These calculated values have been blurred a little, so none is exact

approximate HSE06 predicts that the Al_Ge substitutional defect paired with Si occupying one Ge site at nearest-neighbour distance in rutile GeO2 in P42/mnm has a transition level above valence band (0/-1) of 0.18 eV. approximate HSE06 gives La on Zr's site next to N on O's site in Hf0.5Zr0.5O2 in hafnia's polar orthorhombic form, with Hf and Zr in alternate (001) planes (remark: the host may rearrange around La_Zr–N_O(+6); La_Zr–N_O(+6) may not be converged; La_Zr–N_O(+4) has rearranged away from the named sites; La_Zr–N_O(+4) may not be converged) a ε(+6/+4) above the valence band maximum of 1.33 eV. approximate HSE06 predicts that a single Y vacancy immediately neighbouring an empty O lattice site in bixbyite Y2O3 has a -2/-3 level, VBM-referenced of 5.23 eV. approximate HSE06 predicts that a single C atom replacing N immediately neighbouring a single Li atom replacing Al in wurtzite AlN (remark: C_N–Li_Al can rearrange into a lower defect) has a transition level for -2/-3 relative to the VBM of 4.15 eV. approximate HSE06 predicts that a vacancy on the Si site next to an O interstitial in 4H-SiC (remark: v_Si–O_i(-2) can rearrange into a lower defect; v_Si–O_i can rearrange into a lower defect) has a location of ε(-1/-2) above the valence band edge of 2.77 eV. approximate HSE06 gives a complex of a C atom occupying an O site and Sr in place of one Zr atom in monoclinic ZrO2 a transition level above valence band (0/-1) of 3.67 eV. approximate HSE06 predicts that Al on C's site next to Be on C's site in diamond (C) has a 0/-1 level relative to the VBM of 0.5 eV. approximate HSE06 gives S on O's site next to interstitial F in low quartz (SiO2) a ε(+1/0) − E_V of 2.41 eV. approximate HSE06 gives Nb on Hf's site next to a vacancy of O in baddeleyite-type HfO2 an energy of the -1/-2 transition above the valence band top of 5.58 eV. approximate HSE06 gives a complex of C substituting for Al and a V_Al vacancy in corundum (Al2O3) a thermodynamic +2/+1 level above the valence band of 0.46 eV. approximate HSE06 gives C on N's site next to O on N's site in zinc-blende BN (remark: at or just beyond a band edge in HSE06) a ε(0/-2) referenced to the valence band edge of 5.67 eV. approximate HSE06 predicts that Zn substituting for Ga immediately neighbouring the Ga vacancy in zinc-blende GaP (remark: the host may rearrange around Zn_Ga–v_Ga(-2); Zn_Ga–v_Ga can rearrange into a lower defect) has a -2/-3 level relative to the VBM of 1.56 eV.